Machine-learning estimates, not calculations

We ran ML-predicted HSE06 on Be substituting for Mo with Cl substituting for S as its nearest neighbour in 2H-MoS2 (space group P63/mmc) and found that its binding energy (attraction positive) for Be_Mo(-2) + Cl_S(0) → Be_Mo–Cl_S(-2) is 1.69 eV. We ran ML-estimated HSE06 on a complex of the C_Al substitutional defect and Fe substituting for Al at nearest-neighbour separation in rhombohedral perovskite LaAlO3 and found that its reaction energy gain for C_Al(+2) + Fe_Al(+1) → C_Al–Fe_Al(+3) is 0.07 eV. When W substituting for Be next to the Be vacancy in wurtzite BeO is calculated with ML-estimated HSE06 (remark: shallow levels aren't counted), the +1/0 thermodynamic level (from VBM) is 2.63 eV. When C on O's site next to Na on Zn's site in wurtzite ZnO is calculated with ML-estimated HSE06, the fixed-charge binding energy for C_O(+4) + Na_Zn(-1) + 2 h⁺ → C_O–Na_Zn(+5) is 4 eV. When substitutional tellurium neighboring vanadium in an interstitial position in c-silicon is calculated with ML-estimated HSE, the complex binding energy ((Te_Si-vanadium_i)⁺² formed from Te_Si⁺¹ + vanadium_i⁺¹, > 0 is attractive) is 0.34 eV. When a single La atom replacing Al paired with Na substituting for Al at nearest-neighbour distance in wurtzite AlN (space group P63mc) is calculated with estimated HSE06, the binding energy (positive if they attract) (La_Al(0) + Na_Al(-1) → La_Al–Na_Al(-1)) is 0.35 eV. When La migration by the vacancy mechanism in NiSi2 (space group Fm-3m) (fluorite-type, on Si's site, paired with a vacancy of Si) is calculated with ML-r2SCAN, the hopping barrier for long-range diffusion is 2.26 eV. When a complex of interstitial copper and an extra, interstitial hydrogen atom in sinoite (Si2N2O) is calculated with ML-HSE06, the binding energy when E_F lies at mid-gap is 0.78 eV. We ran estimated HSE06 on an extra Fe atom between lattice sites and Ga at a site normally held by Zn side by side in crystalline InGaZnO4, with Ga and Zn ordered in rows and found that its binding energy (positive if they attract) (Ga_Zn(+1) + Fe_i(+1) → Ga_Zn–Fe_i(+2)) is -0.5 eV. When a complex of one Mg atom in place of a host Si atom and interstitial Na at nearest-neighbour separation in α-quartz SiO2 is calculated with estimated HSE06, the binding energy (positive if they attract) (between neutral defects) is 6.93 eV. When Sr in place of one Al atom beside Fe at an Al site in alpha-Al2O3 is calculated with estimated HSE06 (remark: shallow levels aren't counted), the +2/+1 level, VBM-referenced is 0.37 eV. We ran surrogate r2SCAN on mobile interstitial Ba, q = +2 in HfZrO4 (ordered ferroelectric) and found that its activation energy for migration is 1.89 eV. When vacancy-mediated Cd_C (V_C partner) carrying total charge +2 in 3C-SiC is calculated with ML-predicted r2SCAN, the energy barrier for diffusion (excluding formation) is 5.15 eV. When Ta on Zr's site next to Ta on Zr's site in monoclinic ZrO2 is calculated with surrogate HSE06, the binding energy (positive if they attract) (Ta_Zr(0) + Ta_Zr(0) → Ta_Zr–Ta_Zr(0)) is 0.16 eV. We ran ML-predicted r2SCAN on Fe_Zn–V_Zn pair in charge state -1 in ZnSe (zinc-blende) and found that its migration energy is 1.43 eV. When the Ti-on-Hf substitution next to the H_i defect in polar orthorhombic HfO2 is calculated with estimated HSE06 (remark: shallow levels aren't counted), the energy of the 0/-2 transition above the valence band top is 4.29 eV. We ran ML-estimated HSE06 on the Li_B-Te_As pair in cubic BAs and found that its binding energy (positive if they attract) (Li_B(-2) + Te_As(+1) → Li_B–Te_As(-1)) is 1.37 eV. When vanadium migration by the interstitial mechanism in AlAs (space group F-43m) (zinc-blende, charge 0) is calculated with ML-r²SCAN, the migration barrier is 1.49 eV. We ran ML-HSE06 on a complex of a Cd atom occupying a Ga site and Zn substituting for Ga in wurtzite GaN and found that its binding energy (Fermi level at mid-gap) is -0.49 eV. We ran ML-predicted HSE06 on a nearest-neighbor pair of an extra, interstitial fluorine atom and a Si_In substitution in CuAu-type InGaAs2 (an ordered alloy) and found that its stabilization energy of the pair in Si_In(+1) + F_i(-1) → Si_In–F_i(0) is 0.46 eV. When interstitial K immediately neighbouring substitutional Y on the Mg site in rock-salt MgO is calculated with ML-estimated HSE06 (remark: shallow levels aren't counted), the E(+1/0) − E_VBM is 6.18 eV. We ran estimated HSE06 on one O atom in an interstitial position in the first coordination shell of the V_In defect in bixbyite In2O3 (space group Ia-3) and found that its complex binding energy for total charge +1 is 2 eV. When Zn-site Ti with an adjacent Zn vacancy in the -1 charge state in ZnTe (zinc-blende) is calculated with ML-predicted r2SCAN, the energy barrier for diffusion (excluding formation) is 1.46 eV. When the 1NN complex of Be occupying one La site with substitutional C on the La site in A-type La2O3 is calculated with ML-HSE06 (remark: shallow levels aren't counted), the -2/-4 level relative to the VBM is 4.2 eV. When Mg on Ti's site next to Sn on Sr's site in antiferrodistortive SrTiO3 is calculated with ML-estimated HSE06, the binding energy for Mg_Ti(-2) + Sn_Sr(0) → Mg_Ti–Sn_Sr(-2) is 0.09 eV. When hafnium migration by the interstitial mechanism in Ge (space group Fd-3m) (diamond-cubic, charge 0) is calculated with ML-predicted r2SCAN, the hopping barrier for long-range diffusion is 1.72 eV. We ran ML-predicted HSE06 on an extra Fe atom between lattice sites as a nearest neighbour of the Fe interstitial in zinc-blende GaAs and found that its binding energy (positive if they attract) (Fe_i(+1) + Fe_i(+1) → Fe_i–Fe_i(+2)) is 0 eV. We ran estimated HSE06 on the B_Ga-V_Ga pair in β-Ga2O3 (space group C2/m) (remark: shallow levels aren't counted) and found that its energy of the -2/-3 transition above the valence band top is 2.21 eV. When C_i with charge 0 in rutile SnO2 is calculated with surrogate r2SCAN, the migration barrier is 1.65 eV. When an extra H atom between lattice sites and the Be-on-Si substitution side by side in beta-Si3N4 (space group P63/m) is calculated with ML-predicted HSE06 (remark: shallow levels aren't counted), the thermodynamic charge transition level (-1/-3) from the valence band is 5.03 eV. We ran ML-HSE06 on the 1NN complex of a single In atom replacing Hf with one Si atom in an interstitial position in HfSiO4 (space group I41/amd) and found that its complex binding energy, In_Hf(-1) + Si_i(-2) → In_Hf–Si_i(-3) is -0.39 eV. We ran estimated HSE06 on a nearest-neighbor pair of a Cr atom at an interstitial site and Al on the C site in cubic diamond (C) (remark: shallow levels aren't counted) and found that its location of ε(0/-1) above the valence band edge is 4.77 eV.